hexagonal MoS2(0001)/cubic BaSnO3(100), coincidence cell 2 by ML-r²SCAN+rVV10 (remark: this method failed a lab check) → work of separation 0.51 J/m²
MAX-phase Ti2AlN(0001)/cubic Lu2O3(110) by ML-r²SCAN+rVV10 (remark: this method failed a lab check) → work of separation 1.87 J/m²
tetragonal MgF2(100)/fluorite ThO2(111) by ML-r²SCAN+rVV10 (remark: this method failed a lab check) → work of separation 0.99 J/m²
orthorhombic NiFe2O4(100) [spinel (110)]/bcc Nb(110) by ML-r²SCAN+rVV10 (remark: this method failed a lab check) → work of separation 3.75 J/m²